compound  symmetry  case  theory  remark  result
junction between Bi₀.₅La₀.₅GaO₃ and YInO₃, coherently strained to (001)-oriented SrTiO₃  -  -  an ML model of a dielectric-dependent hybrid + spin-orbit coupling  this method failed a lab check  valence-band offset (La₀.₅Bi₀.₅GaO₃ minus YInO₃) 0.49 eV
Ag2 Ni1 Pt3  P3̄m1  Ni vacancy (V_Ni) diffusion, path: the easiest  ML-r2SCAN on a learned potential's paths  -  migration barrier 1.42 eV
Fe1 Rh2 Sn1  C2/m  (001) facet  ML-RPBE  -  ΔE_Cl (RPBE) -0.67 eV
Hf4ZrMoW4  P3m1  -  ML-r²SCAN  -  estimated band gap 0.00 eV
SiO₂/HfO₂ (amorphous, oxide dipole layer with Bi/Ca = 50/50)  -  -  ML-r²SCAN  a learned potential made the glass; this method failed a lab check; the HfO2 is largely crystalline  threshold voltage shift ΔVth -0.878 V
Ir1 Nb2 Ti2  I4/mmm  (100) facet  ML-r²SCAN  -  γ_surf 2.39 J/m^2
Bi1 O4 Ti1 Tl1  P2₁/c  Al incorporated on the Ti sublattice (Al_Ti)  ML-r2SCAN with HSE06 band edges  further charges may be stable  transition level ε(0/+1) measured from the VBM 0.52 eV
Mg3 Ni2 Si1  Fd3̄m  Si–Mg exchange defect, charge: 0  ML-r²SCAN  -  swap energy ΔE_swap for two nearby atoms 1.66 eV
Ba1 Ga1 In2 Se3  Pnnm  -  ML-HSE06+D3  -  estimated band gap 0.25 eV
orthorhombic Ca₂Si (100)/rhombohedral MoS₂ (0001) heterojunction  -  -  ML-r2SCAN+rVV10 with HSE06 band edges  -  valence-band offset (Ca₂Si minus MoS₂) 1.05 eV
amorphous SiO2/HfO2 with an oxide layer of 75% Ba and 25% Tc  -  -  ML-r²SCAN  a learned potential made the glass; this method failed a lab check; the HfO2 is largely crystalline  threshold voltage shift ΔVth -1.055 V
junction between Ga₀.₂₅In₀.₇₅As and Al₀.₁₂₅In₀.₈₇₅P, coherently strained to (001)-oriented GaAs  -  -  ML-HSE06 + spin-orbit coupling  this method failed a lab check  valence-band offset (In₀.₇₅Ga₀.₂₅As minus In₀.₈₇₅Al₀.₁₂₅P) 0.66 eV
Re1 Ti4 W1  P4/mmm  -  ML-r²SCAN  -  formation energy -0.14 eV atom⁻¹
Mo2Co2Cu5Ge  P4mm  -  ML-r²SCAN  -  bulk elastic modulus 181 GPa
Ba3 Mg4 Zn4  Immm  -  ML-r²SCAN  -  elastic shear modulus 10.8 GPa
Br1 Pr1 Rb2 Te2  P3̄m1  -  ML-HSE  4f levels left out  estimated band gap 2.15 eV
Al7 B1 Ga14 N2  P6̄m2  -  ML-r²SCAN  -  average linear thermal expansion coefficient at 300 K 17.7 ppm/°C
Co4 Si3  P2₁/m  (101) facet  ML-RPBE  -  CO adsorption energy using the revised PBE functional of Hammer, Hansen and Nørskov -1.72 eV
As2 Ge1 O7  P1  (101̄) facet  ML-r²SCAN  -  r2SCAN-calculated fluorine adsorption energy ΔE_F 1.51 eV
amorphous Cu-La-P (13 at.% La and 9 at.% P, balance Cu)  -  -  ML-r²SCAN  a learned potential made the glass  ρ 7.76 g cm⁻³
Fe2PtB2  Cmmm  -  ML-GGA-PBEsol  -  electron-phonon resistivity at 300 K 20.1 micro-ohm cm
N3 Sc2 Zr1  P3̄m1  -  ML-GGA-PBEsol  -  estimated band gap 0.00 eV
junction between Y₀.₅La₀.₅GaO₃ and AgTaO₃, coherently strained to (001)-oriented Ba₀.₅Sr₀.₅TiO₃  -  -  an ML model of a dielectric-dependent hybrid + spin-orbit coupling  this method failed a lab check  conduction-band offset (AgTaO₃ minus La₀.₅Y₀.₅GaO₃) -1.80 eV
I41/a SrAu2O4(110) on R-3m SnSb2Te4(0001), fit 2  -  -  ML-r2SCAN+rVV10  this method failed a lab check  separation work 1.11 J/m^2